Machine-learning estimates, not calculations

α-quartz SiO2, Br_O-Ga_Si pair by surrogate HSE06 → binding energy (positive if they attract) (between neutral defects) 6.43 eV
ferroelectric orthorhombic HfO2, Li_Hf-Ta_Hf complex by estimated HSE06 → charge-conserving binding energy for Li_Hf(-3) + Ta_Hf(-3) → Li_Hf–Ta_Hf(-6) -1.05 eV
zinc-blende CdTe, S atom occupying a Te site next to Sr at a Cd site by ML-predicted HSE06 → binding energy (positive if they attract) (S_Te(0) + Sr_Cd(0) → S_Te–Sr_Cd(0)) 0.35 eV
bixbyite In2O3, C_i-Cr_i complex by ML-estimated HSE06 (remark: shallow levels aren't counted) → transition level above valence band (+4/+2) 1.45 eV
HfZrO4 (Pc), hafnium atom at an interstitial site beside an extra, interstitial iron atom, an ordered alloy by estimated HSE06 (remark: shallow levels aren't counted) → transition level above valence band (+2/+1) 4.43 eV
crystalline InGaZnO4, with Ga and Zn ordered in rows, extra, interstitial hydrogen atom beside a phosphorus atom occupying a gallium site by ML-estimated HSE06 → reaction energy gain for P_Ga(+2) + H_i(+1) → P_Ga–H_i(+3) -0.42 eV
germanium, Si occupying one Ge site immediately neighbouring F occupying one Ge site by ML-estimated HSE06 → stabilization energy of the pair in F_Ge(-1) + Si_Ge(0) → F_Ge–Si_Ge(-1) 0.44 eV
Si-I, vacant silicon site next to interstitial nickel by estimated HSE06 → charge-neutral pair binding energy 1.33 eV
rutile TiO2, vacancy of O next to interstitial Cu by estimated HSE06 (remark: shallow levels aren't counted) → transition level above valence band (+4/+3) 1.45 eV
zinc-blende GaAs (F-43m), C on As's site next to P on As's site by ML-estimated HSE06 → binding energy with the Fermi level at the valence band's top -0.03 eV
zinc-blende GaSb, Zr_Ga with a neighbouring V_Ga with charge -1 by surrogate r2SCAN → migration barrier 1.81 eV
wurtzite GaN, interstitial Na atom immediately neighbouring an interstitial C atom by estimated HSE06 (remark: shallow levels aren't counted) → transition level above valence band (+1/0) 2.35 eV
monoclinic ZrO2, B on Zr's site next to a vacancy of O by ML-predicted HSE06 (remark: shallow levels aren't counted) → +2/+1 level relative to the VBM 0.76 eV
β-Si3N4, complex of Al replacing a Si atom and Cd replacing a Si atom by ML-HSE06 (remark: shallow levels aren't counted) → transition level above valence band (0/-1) 0.7 eV
h-BN (P63/mmc), nearest-neighbor pair of P on the N site and Cu in place of one B atom by estimated HSE06 → association energy for Cu_B(-1) + P_N(0) → Cu_B–P_N(-1) 1.72 eV
zinc-blende AlAs, first-neighbour pair formed by a single F interstitial and the V_As defect by surrogate HSE06 (remark: shallow levels aren't counted) → ε(-1/-2) above the valence band maximum 1.89 eV